Estimated by a model fitted to DFT

* Cu(111) on LiGaO2(010) (β-NaFeO2 structure): estimated r²SCAN+rVV10 (remark: this method failed a lab check: a work of adhesion's change between two substrates) work of separation 1.29 J/m²
* CsCl-type HoHg(110)/rhombohedral Ni3C(01-12): estimated r²SCAN+rVV10 work of separation 3.42 J/m²
* fcc Rh(110)/hexagonal TaB2(10-11): estimated r²SCAN+rVV10 work of separation 4.22 J/m²
* La(001)/HfGeO4(001) interface: estimated r²SCAN+rVV10 (remark: this method failed a lab check: a work of adhesion's change between two substrates) work of separation 2.9 J/m²
* Fm-3m Pt(111) on P42/mnm NiF2(101): estimated r²SCAN+rVV10 (remark: this method failed a lab check: work of separation) work of separation 0.93 J/m²
* delafossite CuCrO2(1-102)/L-Mg2NF(001): estimated r²SCAN+rVV10 work of separation 1.58 J/m²
* hexagonal Hf2S(10-10)/cubic ZrRh3(110): estimated r²SCAN+rVV10 work of separation 3.82 J/m²
* Pm-3m MgAg(110) on P4/nmm ZrSiSe(001): estimated r²SCAN+rVV10 work of separation 0.86 J/m²